U2NiCu3Ge4 (space group P-4m2); ML-r2SCAN; E<sub>f</sub> -0.37 eV atom⁻¹
TlAlSi<sub>3</sub>O<sub>8</sub> (space group P-1); ML-r2SCAN; E<sub>f</sub> -2.86 eV atom⁻¹
AlZn2GaPd2F18 (space group P-1); ML-r2SCAN; E<sub>f</sub> -2.33 eV atom⁻¹
Sc<sub>4</sub>ZrCu (space group P4/mmm); ML-r2SCAN; E<sub>f</sub> -0.03 eV atom⁻¹
SrMg3In (space group P21/m); ML-r2SCAN; E<sub>f</sub> -0.20 eV atom⁻¹
Ca2NbPt4Ge3 (space group P-4m2); ML-r2SCAN; E<sub>f</sub> -0.81 eV atom⁻¹
Sr3Zr6Sc3O7 (space group C2/m); ML-r2SCAN; E<sub>f</sub> -2.24 eV atom⁻¹
Cs2Ag3IrO6 (space group C2/m); ML-r2SCAN; E<sub>f</sub> -0.75 eV atom⁻¹
RbMoO2F3 (space group Imma); ML-r2SCAN; E<sub>f</sub> -2.68 eV atom⁻¹
Ba<sub>20</sub>Ta<sub>8</sub>O<sub>39</sub> (space group C2); ML-r2SCAN; E<sub>f</sub> -3.15 eV atom⁻¹
La<sub>2</sub>FePd (space group P2<sub>1</sub>/m); ML-r2SCAN; E<sub>f</sub> -0.26 eV atom⁻¹
LaSc<sub>2</sub> (space group Imma); ML-r2SCAN; E<sub>f</sub> 0.08 eV atom⁻¹